compound  symmetry  theory  remark  result
MgN8O4F4·4H2O  P2_1/m, #11  ML-r2SCAN+rVV10  -  average electron effective mass 12.1 m0
a-SiO2/a-HfO2 (oxide layer: 50% Al + 50% B)  -  ML-DFT-r2SCAN  a learned potential made the glass; this method failed a lab check; the HfO2 is largely crystalline  shift in threshold voltage 0.027 V